Estimated by a model fitted to DFT

Q: What does ML-estimated r2SCAN+rVV10 give for Pm-3m MgAu(111) on R-3m YOF(01-12) (remark: this method failed a lab check: work of separation)?
A: The work of separation W_sep is 1 J/m2.

Q: What does ML-estimated r2SCAN+rVV10 give for Mo(110) on HfSi2(111) (C49 structure) (remark: this method has passed no lab check, and failed one on pairs that react)?
A: The work of separation W_sep is 4.3 J/m2.

Q: What does ML-estimated r2SCAN+rVV10 give for LiTl(100)/Sr3GeO(010) (remark: this method failed a lab check: work of separation)?
A: The work of separation W_sep is 0.9 J/m2.

Task: estimate the ML-estimated r2SCAN+rVV10 result for tin(110)/CaMg2Sb2(0001) (remark: this method failed a lab check: work of separation).
Answer: work of separation W_sep 0.7 J/m2

Q: What does ML-estimated r2SCAN+rVV10 give for Cr3C(001)/lutetium monosulfide (100)?
A: The work of separation W_sep is 2.5 J/m2.

Task: estimate the ML-estimated r2SCAN+rVV10 result for strontium stannate (010)/lanthanum fluorosulfide (001).
Answer: work of separation W_sep 1.6 J/m2

Task: estimate the ML-estimated r2SCAN+rVV10 result for trinickel silicide (110)/iron(100).
Answer: work of separation W_sep 4.5 J/m2

Q: What does ML-estimated r2SCAN+rVV10 give for arsenic(0001)/tellurium dioxide (110) (remark: this method failed a lab check: work of separation)?
A: The work of separation W_sep is 0.3 J/m2.

Q: What does ML-estimated r2SCAN+rVV10 give for niobium-tin(111)/antimony telluride (0001) (remark: this method failed a lab check: work of separation)?
A: The work of separation W_sep is 2.4 J/m2.

Task: estimate the ML-estimated r2SCAN+rVV10 result for zinc orthostannate (010) [spinel (110)]/copper gallium diselenide (101).
Answer: work of separation W_sep 0.8 J/m2

Task: estimate the ML-estimated r2SCAN+rVV10 result for lanthanum oxybromide (001)/neodymium metaborate (10-1).
Answer: work of separation W_sep 0.3 J/m2

Task: estimate the ML-estimated r2SCAN+rVV10 result for dimolybdenum carbide (101)/lithium(110).
Answer: work of separation W_sep 2.5 J/m2

Q: What does ML-estimated r2SCAN+rVV10 give for yttrium monosilicide (010)/scandium trialuminide (111)?
A: The work of separation W_sep is 1.8 J/m2.

Task: estimate the ML-estimated r2SCAN+rVV10 result for P4/mmm MnGa(001) on P4/nmm HfSiS(001).
Answer: work of separation W_sep 1.7 J/m2

Q: What does ML-estimated r2SCAN+rVV10 give for cubic tantalum nitride (100)/tetracalcium trialuminate (100) (remark: this method failed a lab check: work of separation)?
A: The work of separation W_sep is 2 J/m2.

Q: What does ML-estimated r2SCAN+rVV10 give for cobalt monosilicide (110)/lead tetrafluoride (001) (remark: this method failed a lab check: work of separation)?
A: The work of separation W_sep is 2.4 J/m2.

Task: estimate the ML-estimated r2SCAN+rVV10 result for Pm-3m Cu3Au(100) on I4/mmm Ba2ZrS4(001) (remark: this method failed a lab check: work of separation).
Answer: work of separation W_sep 1.3 J/m2

Task: estimate the ML-estimated r2SCAN+rVV10 result for HfSiS(001)/AlTi4N3(0001).
Answer: work of separation W_sep 3.1 J/m2

Task: estimate the ML-estimated r2SCAN+rVV10 result for I4/mmm Y2BiO2(001) on P63/mmc PtSn(10-10).
Answer: work of separation W_sep 2.1 J/m2

Q: What does ML-estimated r2SCAN+rVV10 give for Fm-3m Co2FeSi(111) on P63/mmc Ti(0001)?
A: The work of separation W_sep is 5.3 J/m2.

Task: estimate the ML-estimated r2SCAN+rVV10 result for titanium monosilicide (210)/barium trisulfide (001) (remark: this method failed a lab check: work of separation).
Answer: work of separation W_sep 1.9 J/m2

Task: estimate the ML-estimated r2SCAN+rVV10 result for cadmium(0001)/hafnium(10-11).
Answer: work of separation W_sep 2.5 J/m2

Task: estimate the ML-estimated r2SCAN+rVV10 result for Cmce Ga(111) on Pnma Cr3C2(001).
Answer: work of separation W_sep 3.2 J/m2

Task: estimate the ML-estimated r2SCAN+rVV10 result for Fm-3m VH2(110) on Fd-3m HfMo2(110).
Answer: work of separation W_sep 4.4 J/m2

Task: estimate the ML-estimated r2SCAN+rVV10 result for I4/mcm Ta2Ni(110) on Pm-3m CsAu(110) (remark: this method failed a lab check: work of separation).
Answer: work of separation W_sep 1.8 J/m2

Q: What does ML-estimated r2SCAN+rVV10 give for chromium(110)/indium niobate (110) (remark: this method failed a lab check: work of separation)?
A: The work of separation W_sep is 2.5 J/m2.

Q: What does ML-estimated r2SCAN+rVV10 give for cobalt monoboride (110)/LaRh(010)?
A: The work of separation W_sep is 3.2 J/m2.

Q: What does ML-estimated r2SCAN+rVV10 give for chromium(110)/barium fluoride (111) (remark: this method failed a lab check: work of separation)?
A: The work of separation W_sep is 0.7 J/m2.

Q: What does ML-estimated r2SCAN+rVV10 give for Pm-3m PrCd(100) on P4/nmm PaAs2(001)?
A: The work of separation W_sep is 2.2 J/m2.

Task: estimate the ML-estimated r2SCAN+rVV10 result for nickel carbide (01-12)/PdCoO2(0001).
Answer: work of separation W_sep 4.4 J/m2

Q: What does ML-estimated r2SCAN+rVV10 give for SmRh(111)/tantalum digermanide (0001)?
A: The work of separation W_sep is 3.4 J/m2.

Q: What does ML-estimated r2SCAN+rVV10 give for bismuth selenide (0001)/yttrium orthovanadate (100)?
A: The work of separation W_sep is 0.3 J/m2.